Estimated by a model fitted to DFT

formula, space group, system, method, remark, result
baddeleyite-type hafnium(IV) oxide, -, lithium interstitial defect neighboring a silver dopant on a hafnium site, estimated HSE06 hybrid DFT, shallow levels aren't counted, transition level above valence band (+2/+1) 0.16 eV
θ-aluminum(III) oxide, C2/m, hydrogen interstitial defect neighboring a zinc dopant on an aluminum site, surrogate HSE06 hybrid DFT, shallow levels aren't counted, transition level above valence band (0/-2) 5.03 eV
4H-carborundum, -, magnesium dopant on a silicon site neighboring an arsenic dopant on a silicon site, ML-HSE06 hybrid DFT, shallow levels aren't counted, transition level above valence band (+1/0) 0.31 eV
gallium mononitride (GaN), -, native gallium interstitial neighboring a lutetium dopant on a gallium site, ML-HSE06 hybrid DFT, shallow levels aren't counted, transition level above valence band (+1/-1) 3.08 eV
elemental silicon (Si), -, native silicon interstitial neighboring substitutional platinum, ML-HSE06 hybrid DFT, shallow levels aren't counted, transition level above valence band (+1/0) 0.42 eV
h-BN, P63/mmc, As on N's site next to N on B's site, ML-predicted HSE06 hybrid DFT, shallow levels aren't counted, transition level above valence band (-1/-2) 5.38 eV